Surrogate-model predictions

- Cu2SnTe3(010) [Imm2] with a NbB(111) [Cmcm] overlayer: estimated r2SCAN+rVV10 work of separation 2.01 J/m²
- Zr(10-10) [P63/mmc] with a NiSi(001) [Pnma] overlayer: estimated r2SCAN+rVV10 work of separation 5.4 J/m²